Output of a DFT surrogate for known or invented materials (not calculations):

- (100) TlInO₃ surface (space group P1̄): ML-DFT-r2SCAN surface formation energy 0.89 J m-2
- R3̄m NaScO₂(0001) on a P1̄ Te₃SeO₈(001) substrate: ML-r²SCAN+rVV10 with HSE06 band edges VBM of NaScO₂ relative to Te₃SeO₈ 1.70 eV
- Li₂TlCa₄InO₈ (space group P4mm), neutral O vacancy (V_O), O-rich: ML-DFT-HSE06 E_f 1.94 eV
- Cs6SiHg6Te10S (space group R-3): ML-r²SCAN and r²SCAN+rVV10 static dielectric constant ε0 10.9